| formula | theory | remark | estimated band gap energy by the Tauc method [eV] |
|---|---|---|---|
| non-crystalline Ta18.7Sr17.3O64 | ML-r2SCAN with HSE06's shift | a learned potential made the glass; this method failed a lab check | 5.19 |
| amorphous Hf73Al19Lu8 oxide | ML-r2SCAN with HSE06's shift | a learned potential made the glass; this method failed a lab check | 5.57 |
| non-crystalline In14.5Ge8.7Sn8W3.5O65.4 | ML-r2SCAN with HSE06's shift | a learned potential made the glass; this method failed a lab check | 3.14 |
| amorphous Sb54Si12Se25Te9 | ML-r2SCAN with HSE06's shift | a learned potential made the glass; this method failed a lab check | 0.48 |
| non-crystalline B23.4P7.7Ca7.3O61.6 | ML-r2SCAN with HSE06's shift | a learned potential made the glass; this method failed a lab check | 7.42 |
| non-crystalline silicon-antimony-selenium-sulfur (17 at.% Si, 13 at.% Sb, 56 at.% Se and 14 at.% S) | ML-r2SCAN with HSE06's shift | a learned potential made the glass; this method failed a lab check | 1.98 |
| non-crystalline silicon-antimony-tellurium (18 at.% Si, 6 at.% Sb and 76 at.% Te) | ML-r2SCAN with HSE06's shift | a learned potential made the glass; this method failed a lab check | 0.86 |
| non-crystalline (La0.39Bi0.31Al0.3)2O3 | ML-r2SCAN with HSE06's shift | a learned potential made the glass; this method failed a lab check | 3.65 |
| non-crystalline zinc-tellurium-selenium (36 at.% Zn, 49 at.% Te and 15 at.% Se) | ML-r2SCAN with HSE06's shift | a learned potential made the glass; this method failed a lab check | 1.16 |
| non-crystalline Ge17.8Y9.1Si8O65.2 | ML-r2SCAN with HSE06's shift | a learned potential made the glass; this method failed a lab check | 5.08 |
| non-crystalline La18.5B11.8W9O37N23.7 | ML-r2SCAN with HSE06's shift | a learned potential made the glass; this method failed a lab check | 3.52 |
| non-crystalline Al24.5Bi11.2Hf7.3O34.8N22.2 | ML-r2SCAN with HSE06's shift | a learned potential made the glass; this method failed a lab check | 3.24 |
| amorphous Hf57Zr22Ta12Pb9 oxide | ML-r2SCAN with HSE06's shift | a learned potential made the glass; this method failed a lab check | 4.62 |
| amorphous Si59Y41 oxide | ML-r2SCAN with HSE06's shift | a learned potential made the glass; this method failed a lab check | 6.42 |
| amorphous Al65In35 oxide | ML-r2SCAN with HSE06's shift | a learned potential made the glass; this method failed a lab check | 3.52 |
| amorphous Ge27Se73 | ML-r2SCAN with HSE06's shift | a learned potential made the glass; this method failed a lab check | 1.73 |
| non-crystalline Ti18.2Ta11.2Al2.6O68.1 | ML-r2SCAN with HSE06's shift | a learned potential made the glass; this method failed a lab check | 4.20 |
| non-crystalline (Ti0.53Si0.32Sn0.15)O2 | ML-r2SCAN with HSE06's shift | a learned potential made the glass; this method failed a lab check | 4.23 |
| non-crystalline Zn29.3Zr13.8O56.9 | ML-r2SCAN with HSE06's shift | a learned potential made the glass; this method failed a lab check | 3.74 |
| non-crystalline barium-antimony-tellurium (27 at.% Ba, 13 at.% Sb and 60 at.% Te) | ML-r2SCAN with HSE06's shift | a learned potential made the glass; this method failed a lab check | 1.34 |
| non-crystalline Hf19.7Nb8.9Zr3.2O68.2 | ML-r2SCAN with HSE06's shift | a learned potential made the glass; this method failed a lab check | 4.37 |
| amorphous Si57Ti22Ca11B10 oxide | ML-r2SCAN with HSE06's shift | a learned potential made the glass; this method failed a lab check | 4.71 |
| non-crystalline boron-tellurium (7 at.% B and 93 at.% Te) | ML-r2SCAN with HSE06's shift | a learned potential made the glass; this method failed a lab check | 0.56 |
| non-crystalline La24.1Ta11.3O64.5 | ML-r2SCAN with HSE06's shift | a learned potential made the glass; this method failed a lab check | 5.13 |